non-crystalline Al15.5Y11.3Ti11O62.2 / ML-DFT (r2SCAN) (remark: a learned potential made the glass) / total dielectric constant (electronic + ionic) 16.5
non-crystalline Ba19.6Al17.4Mg8.7O54.3 / ML-DFT (r2SCAN) (remark: a learned potential made the glass) / total dielectric constant (electronic + ionic) 12.4
amorphous Mg83C10H7 at 2.175 g/cm³ / ML-DFT (r2SCAN) (remark: a learned potential made the glass) / total dielectric constant (electronic + ionic) 13.9
amorphous Sb52Hf48 oxide / ML-DFT (r2SCAN) (remark: a learned potential made the glass) / total dielectric constant (electronic + ionic) 15.9
non-crystalline Zr28Si5.3O66.7 / ML-DFT (r2SCAN) (remark: a learned potential made the glass) / total dielectric constant (electronic + ionic) 19.9
amorphous Si78C14N8 at 2.227 g/cm³ / ML-DFT (r2SCAN) (remark: a learned potential made the glass) / total dielectric constant (electronic + ionic) 16.4
non-crystalline B31.6La6.4Al2O60 / ML-DFT (r2SCAN) (remark: a learned potential made the glass) / total dielectric constant (electronic + ionic) 7.24
non-crystalline Zr19.2Lu17O63.8 / ML-DFT (r2SCAN) (remark: a learned potential made the glass) / total dielectric constant (electronic + ionic) 19.6
amorphous Ag30S57Se13 / ML-DFT (r2SCAN) (remark: a learned potential made the glass) / total dielectric constant (electronic + ionic) 16.7
non-crystalline Sn22.4Zn6.8Mg5.7In3O62 / ML-DFT (r2SCAN) (remark: a learned potential made the glass) / total dielectric constant (electronic + ionic) 14.3
non-crystalline Si16.3Ba12.9Ge6.5B2.3O62 / ML-DFT (r2SCAN) (remark: a learned potential made the glass) / total dielectric constant (electronic + ionic) 8.7
amorphous Mg58Ti42 oxynitride with 30% N / ML-DFT (r2SCAN) (remark: a learned potential made the glass) / total dielectric constant (electronic + ionic) 18.8
non-crystalline In25.2Sn5.7Lu3.8Hf3.4O61.8 / ML-DFT (r2SCAN) (remark: a learned potential made the glass) / total dielectric constant (electronic + ionic) 16.4
non-crystalline GaSnSe (atomic ratio Ga:Sn:Se = 47:17:36) / ML-DFT (r2SCAN) (remark: a learned potential made the glass) / total dielectric constant (electronic + ionic) 21.7
non-crystalline TiSiOH (atomic ratio Ti:Si:O:H = 29:60:4:7, 2.171 g/cc) / ML-DFT (r2SCAN) (remark: a learned potential made the glass) / total dielectric constant (electronic + ionic) 17.4
non-crystalline Nb22.97La6.74Ti0.92O69.37 / ML-DFT (r2SCAN) (remark: a learned potential made the glass) / total dielectric constant (electronic + ionic) 23.2